Machine-learning estimates for possibly hypothetical materials (not first-principles results):

ML-r2SCAN+rVV10 gives melt-quenched amorphous Al0.7B0.18Si0.12OxNy (N/(N+O) = 0.27) (remark: a learned potential made the glass) a density of 2.9 g/cm³. ML-r2SCAN+rVV10 predicts that amorphous Ge50S22Te12Se16 (remark: a learned potential made the glass) has a density of 4.5 g/cm³. ML-r2SCAN+rVV10 gives melt-quenched amorphous Si0.57B0.43OxNy (N/(N+O) = 0.51) (remark: a learned potential made the glass) a density of 2.4 g/cm³. ML-r2SCAN+rVV10 gives melt-quenched amorphous Al0.59Si0.24Hf0.1Mg0.07OxNy (N/(N+O) = 0.23) (remark: a learned potential made the glass) a density of 3.8 g/cm³. ML-r2SCAN+rVV10 predicts that melt-quenched amorphous Se63Ti37 (remark: a learned potential made the glass) has a density of 4.5 g/cm³. ML-r2SCAN+rVV10 gives melt-quenched amorphous Hf0.53Si0.31Al0.16O1.92 (remark: a learned potential made the glass) a density of 6.3 g/cm³. ML-r2SCAN+rVV10 predicts that melt-quenched amorphous P18Sb26Se56 (remark: a learned potential made the glass) has a density of 4.6 g/cm³. ML-r2SCAN+rVV10 gives amorphous Y20S45Ni35 (remark: a learned potential made the glass) a density of 5.1 g/cm³. ML-r2SCAN+rVV10 predicts that melt-quenched amorphous Si0.62Al0.38OxNy (N/(N+O) = 0.42) (remark: a learned potential made the glass) has a density of 2.9 g/cm³. ML-r²SCAN predicts that a-B6Co69In6P19 (remark: a learned potential made the glass) has a density of 8.0 g/cm³. ML-r2SCAN+rVV10 predicts that amorphous P6Se94 (remark: a learned potential made the glass) has a density of 4.1 g/cm³. ML-r2SCAN+rVV10 predicts that melt-quenched amorphous Ta0.64Bi0.36O2.14 (remark: a learned potential made the glass) has a density of 8.2 g/cm³. ML-r2SCAN+rVV10 gives melt-quenched amorphous Hf0.68Ge0.2Ta0.12OxNy (N/(N+O) = 0.48) (remark: a learned potential made the glass) a density of 9.0 g/cm³. ML-r2SCAN+rVV10 predicts that melt-quenched amorphous Hf0.86Al0.14OxNy (N/(N+O) = 0.19) (remark: a learned potential made the glass) has a density of 9.1 g/cm³. ML-r2SCAN+rVV10 predicts that melt-quenched amorphous W0.6Hf0.4O2.6 (remark: a learned potential made the glass) has a density of 6.5 g/cm³. ML-r²SCAN gives amorphous Ni84B16 (remark: a learned potential made the glass) a density of 8.6 g/cm³. ML-r²SCAN predicts that amorphous Co78P14Hf8 (remark: a learned potential made the glass) has a density of 9.3 g/cm³. ML-r2SCAN+rVV10 predicts that melt-quenched amorphous S89Te6Zn5 (remark: a learned potential made the glass) has a density of 2.4 g/cm³. ML-r2SCAN+rVV10 predicts that melt-quenched amorphous Al22P24Se25Te29 (remark: a learned potential made the glass) has a density of 4.2 g/cm³. ML-r2SCAN+rVV10 predicts that amorphous 78.1SiO2·11.8Al2O3·6.5B2O3·3.6TiO2 (remark: a learned potential made the glass) has a density of 2.3 g/cm³. ML-r2SCAN+rVV10 gives amorphous Al71Sr29 oxide (remark: a learned potential made the glass) a density of 3.5 g/cm³. ML-r2SCAN+rVV10 predicts that amorphous W89Cu11 oxynitride with 42% N (remark: a learned potential made the glass) has a density of 7.6 g/cm³. ML-r2SCAN+rVV10 gives melt-quenched amorphous Ti0.73Ge0.27O2 (remark: a learned potential made the glass) a density of 3.9 g/cm³. ML-r2SCAN+rVV10 gives amorphous Si55Al37Mn5P3 oxide (remark: a learned potential made the glass) a density of 2.5 g/cm³.